Estimates from a network trained on simulations for materials that may not exist:

MnGeS3 (No. 40), Ga substitutional on Mn (GaMn); an ML model of the study of a defect (r²SCAN+rVV10, against HSE06's band edges, with one trapped carrier's self-interaction removed) (remark: further charges may be stable); defect's formation energy in mid-gap, under the growth that favours it: 0.8 eV
Cd2ZnSe2S (No. 36), Rh substitutional on Zn (RhZn), at the defect's most favorable μ limit; ML-r²SCAN+rVV10 with HSE06 band edges (remark: further charges may be stable); formation energy with Fermi level in mid gap: 1.5 eV
CsBeVS3 (No. 20), Cu substitutional on Be (Cu(Be)), at the defect's most favorable μ limit; ML-r²SCAN with HSE06 band edges (remark: further charges may be stable); formation energy with Fermi level in mid gap: 0.3 eV
KCu2NbSe4 (Ama2), Au on Nb's site; an ML model of the study of a defect (r²SCAN+rVV10, against HSE06's band edges) (remark: further charges may be stable); defect's formation energy in mid-gap, under the growth that favours it: 1.2 eV
ordered Cd0.75Zn0.25Se0.0625S0.9375 (No. 160), Cd-on-Se antisite (CdSe), at the defect's most favorable μ limit; ML-r²SCAN with HSE06 band edges (remark: further charges may be stable); formation energy with Fermi level in mid gap: 1.3 eV
YAl3(BO3)4 (No. 155), H substitutional on O (HO), at the defect's most favorable μ limit; ML-r²SCAN with HSE06 band edges (remark: further charges may be stable); formation energy with Fermi level in mid gap: 1.8 eV
Cs2AgScI6 (No. 87), H interstitial (H(i)); an ML model of the study of a defect (r²SCAN, against HSE06's band edges) (remark: further charges may be stable); defect's formation energy in mid-gap, under the growth that favours it: 2.1 eV
ordered CdTe0.5Se0.25S0.25 (No. 121), Cu interstitial (Cu(i)); an ML model of the study of a defect (r²SCAN+rVV10, against HSE06's band edges) (remark: further charges may be stable); defect's formation energy in mid-gap, under the growth that favours it: 0.7 eV